# Approximate values from a learned model (not simulated directly)

[ML-DFT-r2SCAN] amorphous Si77Ca23 oxynitride with 43% N (remark: a learned potential made the glass): static relative permittivity = 8.3
[ML-DFT-r2SCAN] a-(HfO2)0.603(Al2O3)0.282(ZnO)0.115 (remark: a learned potential made the glass): static relative permittivity = 14.3
[ML-DFT-r2SCAN] a-(ZnO)0.784(Ga2O3)0.136(GeO2)0.08 (remark: a learned potential made the glass): static relative permittivity = 12.0
[ML-DFT-r2SCAN] a-(GeO2)0.8(Nb2O5)0.109(P2O5)0.034(SiO2)0.057 (remark: a learned potential made the glass): static relative permittivity = 7.13
[ML-DFT-r2SCAN] a-(Ta2O5)0.429(SiO2)0.3(HfO2)0.271 (remark: a learned potential made the glass): static relative permittivity = 13.5
[ML-DFT-r2SCAN] amorphous Si38K37P18Na7 oxide (remark: a learned potential made the glass): static relative permittivity = 5.89
[ML-DFT-r2SCAN] Y-Zr-W-Ti-O glass (cation ratio Y:Zr:W:Ti = 55:22:15:8) (remark: a learned potential made the glass): static relative permittivity = 19.9
[ML-DFT-r2SCAN] a-Al0.54Si0.32Sc0.14O0.696N0.643 (remark: a learned potential made the glass): static relative permittivity = 10.4
[ML-DFT-r2SCAN] amorphous Si41Ga39Zn11Mg9 oxide (remark: a learned potential made the glass): static relative permittivity = 7.7
[ML-DFT-r2SCAN] a-Ge36Si13Te51 (remark: a learned potential made the glass): static relative permittivity = 21.4
[ML-DFT-r2SCAN] amorphous Si47H53 at 1.778 g/cm³ (remark: a learned potential made the glass): static relative permittivity = 8.1
[ML-DFT-r2SCAN] a-Si0.79La0.16Ge0.05O0.731N0.792 (remark: a learned potential made the glass): static relative permittivity = 10.1
[ML-DFT-r2SCAN] a-(In2O3)0.176(SiO2)0.341(ZrO2)0.306(ZnO)0.176 (remark: a learned potential made the glass): static relative permittivity = 13.2
[ML-DFT-r2SCAN] a-Mo37C45H18 (ρ = 2.502 g/cm³) (remark: a learned potential made the glass): static relative permittivity = 15.1
[ML-DFT-r2SCAN] a-(Al2O3)0.827(Ta2O5)0.096(HfO2)0.077 (remark: a learned potential made the glass): static relative permittivity = 10.0
[ML-DFT-r2SCAN] a-Si20As30Te35Se15 (remark: a learned potential made the glass): static relative permittivity = 12.2
[ML-DFT-r2SCAN] a-(Y2O3)0.77(In2O3)0.19(Ga2O3)0.04 (remark: a learned potential made the glass): static relative permittivity = 17.8
[ML-DFT-r2SCAN] a-Zr0.68Si0.17Hf0.15O1.286N0.476 (remark: a learned potential made the glass): static relative permittivity = 22.3
[ML-DFT-r2SCAN] a-(La2O3)0.613(SiO2)0.387 (remark: a learned potential made the glass): static relative permittivity = 20.8
[ML-DFT-r2SCAN] a-Ge22As4Sb5S69 (remark: a learned potential made the glass): static relative permittivity = 6.91
[ML-DFT-r2SCAN] a-(SiO2)0.78(MgO)0.16(TiO2)0.06 (remark: a learned potential made the glass): static relative permittivity = 5.09
[ML-DFT-r2SCAN] a-(Lu2O3)0.575(PbO)0.425 (remark: a learned potential made the glass): static relative permittivity = 17.6
[ML-DFT-r2SCAN] a-(B2O3)0.52(Al2O3)0.31(P2O5)0.17 (remark: a learned potential made the glass): static relative permittivity = 4.40
[ML-DFT-r2SCAN] amorphous B58Si42 oxide (remark: a learned potential made the glass): static relative permittivity = 3.64